Estimates for ideal, clean interfaces

Formula & Functional & Remark & Work of separation [J/m²] \\
\hline
monoclinic TaAs$_{2}$(10$\bar{1}$) on cubic BeS(111)B & estimated r2SCAN+rVV10 & this method failed a lab check: work of separation & 0.64 \\
rhombohedral RbTmS$_{2}$(0001) on rhombohedral RbSmO$_{2}$(10$\bar{1}$4) & estimated r2SCAN+rVV10 & - & 0.4 \\
P-3m1 CaMg2As2(10-11) on P4mm PbTiO3(100) & estimated r2SCAN+rVV10 & - & 1.37 \\
cubic BeSe(110) on hexagonal BaAgSb(10$\bar{1}$0) & estimated r2SCAN+rVV10 & - & 0.52 \\
4H SiC(11-20) on Pm-3m Ca3SnO(110) & estimated r2SCAN+rVV10 & - & 1.46 \\
orthorhombic V$_{2}$C(110) on tetragonal Zr$_{3}$GeO$_{8}$(001) & estimated r2SCAN+rVV10 & this method failed a lab check: work of separation & 2.82 \\
rhombohedral PtCoO$_{2}$(0001) on hexagonal Re(0001) & estimated r2SCAN+rVV10 & - & 7.3 \\
P42/mnm Ti2N(110) on Fm-3m NbC(100) & estimated r2SCAN+rVV10 & - & 3.39 \\
hexagonal Ta$_{4}$AlC$_{3}$(0001) on cubic LiI(110) & estimated r2SCAN+rVV10 & this method failed a lab check: work of separation & 0.79 \\
Ir(001) on BN(0001) (layered boron nitride structure) & estimated r2SCAN+rVV10 & this method failed its lab check & 0.57 \\
cubic Co(100) on orthorhombic Si$_{2}$N$_{2}$O(100) & estimated r2SCAN+rVV10 & this method failed a lab check: work of separation & 2.27 \\
InSe(0001) (P6$_{3}$/mmc) on tetragonal CuInSe$_{2}$(110) & estimated r2SCAN+rVV10 & - & 0.19 \\